Within ML-DFT-r2SCAN, Sc3NSe3 [P21/c] is found to have an electron effective mass for density of states calculations of 3.2 m_e.

O16H17N [P21] was studied in ML-r2SCAN+rVV10, where its electron effective mass for density of states calculations equals 12.1 m_e.

Within ML-DFT-r2SCAN, RhGaSe3 [Pnma] is found to have an electron effective mass for density of states calculations of 2.38 m_e.

K$_{2}$ZnF$_{4}$ [Pna2$_{1}$, No. 33] was studied in ML-r2SCAN+rVV10, where its electron effective mass for density of states calculations equals 0.57 m_e.

Within ML-r2SCAN+rVV10, Cs2ScTe2S2 [C2] is found to have an electron effective mass for density of states calculations of 2.49 m_e.

O$_{2}$ScAlCl$_{6}$ [R$\bar{3}$, No. 148] was studied in ML-r2SCAN+rVV10, where its electron effective mass for density of states calculations equals 14.7 m_e.

Within ML-DFT-r2SCAN, Na$_{2}$Si$_{3}$O$_{7}$ [P2$_{1}$/m, No. 11] is found to have an electron effective mass for density of states calculations of 0.53 m_e.

Ba3Cu2Ge2O5S2 [I4/mmm] was studied in ML-DFT-r2SCAN, where its electron effective mass for density of states calculations equals 0.58 m_e.